Y28Zn3CoBr48 in R-3 was studied in ML-r2SCAN+rVV10, where its predicted band gap equals 0.09 eV. amorphous As24Te48Si28 was studied in ML-r2SCAN with HSE06's shift (remark: a learned potential made the glass; this method failed a lab check), where its predicted Tauc-plot optical bandgap equals 1.02 eV. Within ML-DFT-r2SCAN, the ordered RhGa₀.₅Al₀.₅ (111) surface in P4/mmm is found to have a surface energy γ of 1.74 J/m2. C₁₁H₁₀BrN₃O in P1̄ was studied in ML-DFT-r2SCAN, where its optical dielectric constant calculated with r2SCAN equals 3.06. Within ML-r2SCAN+rVV10 with HSE06 band edges, an As dopant on a Ge site in MgCu₂GeTe₄ in I4̄2m (growth conditions most conducive to defect formation) (remark: further charges may be stable) is found to have a defect formation enthalpy with the Fermi energy at midgap of 1.21 eV. AgCu₇Ga₇MgBa₄ in P4̄m2 was studied in ML-DFT-r2SCAN, where its unscreened plasma frequency equals 4.09 eV. the junction between Hg₀.₁₂₅Mg₀.₈₇₅S₀.₉₃₇₅Se₀.₀₆₂₅ and AlAs₀.₁₂₅P₀.₈₇₅ (substrate: GaSb(001)) was studied in ML-HSE06+SOC (remark: this method failed a lab check), where its valence band discontinuity ΔEv (positive if higher in Hg₀.₁₂₅Mg₀.₈₇₅S₀.₉₃₇₅Se₀.₀₆₂₅) equals -1.25 eV. A neutral Ag vacancy in MgAg₂GeO₄ in I4̄ (Ag-rich limit) was studied in ML-DFT-r2SCAN, where its formation energy equals 0.97 eV. ordered Te₁.₅Se₇.₅Mo in Cc was studied in ML-r2SCAN+rVV10, where its formation energy per atom equals -0.18 eV per atom. TcRe₃Ta₂Hf₄C₈ in P4/nmm was studied in ML-DFT-r2SCAN, where its predicted band gap equals 0.00 eV. Within an ML model of the study of a defect (r2SCAN, against HSE06's band edges), a Ta dopant on an In site in orthorhombic AIS (remark: further charges may be stable) is found to have a defect formation energy at mid-gap under the most favorable growth conditions of 1.31 eV. Zr₅Ge₃(101̄0) deposited on ZnSe₂(100) was studied in ML-r2SCAN+rVV10 with HSE06 band edges (remark: this method failed a lab check), where its n-type Schottky barrier equals 0.98 eV.